ML-r2SCAN+U predicts that Si2NiMo6O19 in C2/m (remark: without LO-TO splitting) has a highest-frequency Γ mode without LO–TO splitting of 943 cm⁻¹.

ML-hybrid DFT (HSE06) predicts that Rb2NaSbP2 in P1 (remark: without LO-TO splitting) has a highest-frequency Γ mode without LO–TO splitting of 356 cm⁻¹.

ML-DFT (r2SCAN) gives BaCr2Se4 in C2/m (remark: without LO-TO splitting) a highest-frequency Γ mode without LO–TO splitting of 278 cm⁻¹.

ML-PBEsol+U gives PdP2O6 in P-31m (remark: without LO-TO splitting) a highest-frequency Γ mode without LO–TO splitting of 963 cm⁻¹.

ML-r2SCAN+rVV10 gives BiInSeS2 in P21/m (remark: without LO-TO splitting) a highest-frequency Γ mode without LO–TO splitting of 299 cm⁻¹.

ML-DFT (r2SCAN) predicts that NdInO3 in P63cm (remark: without LO-TO splitting) has a highest-frequency Γ mode without LO–TO splitting of 624 cm⁻¹.

ML-DFT (r2SCAN) gives Li10PbSi2O10 in C2/m (remark: without LO-TO splitting) a highest-frequency Γ mode without LO–TO splitting of 959 cm⁻¹.

ML-DFT (r2SCAN) gives Y2Pt4Ga3 in Cmce (remark: without LO-TO splitting) a highest-frequency Γ mode without LO–TO splitting of 242 cm⁻¹.

ML-DFT (r2SCAN) gives HfFeAg11Sb5As4 in P1 (remark: without LO-TO splitting) a highest-frequency Γ mode without LO–TO splitting of 223 cm⁻¹.

ML-r2SCAN+U gives NaLaMn2O6 in Pmma (remark: without LO-TO splitting) a highest-frequency Γ mode without LO–TO splitting of 769 cm⁻¹.

ML-DFT (r2SCAN) predicts that Ba2Pr(BO3)2Cl in P21/m (remark: without LO-TO splitting) has a highest-frequency Γ mode without LO–TO splitting of 1337 cm⁻¹.

ML-DFT (r2SCAN) gives Sr4Sc6Zn6In4O25 in P-1 (remark: without LO-TO splitting) a highest-frequency Γ mode without LO–TO splitting of 672 cm⁻¹.

ML-PBEsol+U predicts that CaNi(CO3)2 in R-3 (remark: without LO-TO splitting) has a highest-frequency Γ mode without LO–TO splitting of 1398 cm⁻¹.

ML-r2SCAN0 gives Zn3HgTe4 in I-42m (remark: without LO-TO splitting) a highest-frequency Γ mode without LO–TO splitting of 186 cm⁻¹.

ML-PBE0 predicts that PrLu8Y7O16(O2)8 in Cm (remark: without LO-TO splitting) has a highest-frequency Γ mode without LO–TO splitting of 973 cm⁻¹.

ML-DFT (r2SCAN) gives InAsTe in Pnma (remark: without LO-TO splitting) a highest-frequency Γ mode without LO–TO splitting of 232 cm⁻¹.

ML-PBEsol+U gives Ba6Ru2SN6 in R-3 (remark: without LO-TO splitting) a highest-frequency Γ mode without LO–TO splitting of 771 cm⁻¹.

ML-r2SCAN+rVV10 predicts that TiRuS3 in R3c (remark: without LO-TO splitting) has a highest-frequency Γ mode without LO–TO splitting of 416 cm⁻¹.

ML-r2SCAN+rVV10 predicts that K3ScCl6 in P21/c (remark: without LO-TO splitting) has a highest-frequency Γ mode without LO–TO splitting of 313 cm⁻¹.

ML-r2SCAN+U gives Mg30MnAlO32 in P4/mmm (remark: without LO-TO splitting) a highest-frequency Γ mode without LO–TO splitting of 653 cm⁻¹.

ML-r2SCANh predicts that CaWO4 in I41/a (remark: without LO-TO splitting) has a highest-frequency Γ mode without LO–TO splitting of 951 cm⁻¹.

ML-DFT (r2SCAN) gives Zr3Rh4 in R-3 (remark: without LO-TO splitting) a highest-frequency Γ mode without LO–TO splitting of 220 cm⁻¹.

ML-hybrid DFT (HSE06) predicts that Ca2MgO3 in Pbam (remark: without LO-TO splitting) has a highest-frequency Γ mode without LO–TO splitting of 566 cm⁻¹.

ML-DFT (r2SCAN) predicts that InBi2O4Cl in P4/mmm (remark: without LO-TO splitting) has a highest-frequency Γ mode without LO–TO splitting of 565 cm⁻¹.

ML-r2SCAN+U gives LaFeTi2O7 in P-1 (remark: without LO-TO splitting) a highest-frequency Γ mode without LO–TO splitting of 798 cm⁻¹.

ML-DFT (r2SCAN) gives ZrSn2O4 in P42/mbc (remark: without LO-TO splitting) a highest-frequency Γ mode without LO–TO splitting of 650 cm⁻¹.

ML-r2SCAN+U+rVV10 predicts that CoPu2F12 in P-1 (remark: without LO-TO splitting) has a highest-frequency Γ mode without LO–TO splitting of 643 cm⁻¹.

ML-r2SCAN+rVV10 predicts that RhGeSe3 in R-3 (remark: without LO-TO splitting) has a highest-frequency Γ mode without LO–TO splitting of 329 cm⁻¹.

ML-DFT (r2SCAN) predicts that CaZnZrO4 in Imma (remark: without LO-TO splitting) has a highest-frequency Γ mode without LO–TO splitting of 657 cm⁻¹.

ML-r2SCAN+U+rVV10 predicts that CaNiP4O12 in P-1 (remark: without LO-TO splitting) has a highest-frequency Γ mode without LO–TO splitting of 1326 cm⁻¹.

ML-r2SCAN+rVV10 gives C3H5TlN2O5 in Pnnm (remark: without LO-TO splitting) a highest-frequency Γ mode without LO–TO splitting of 3564 cm⁻¹.

ML-PBEsol+U gives Ba2Y2MgCl12 in P-1 (remark: without LO-TO splitting) a highest-frequency Γ mode without LO–TO splitting of 314 cm⁻¹.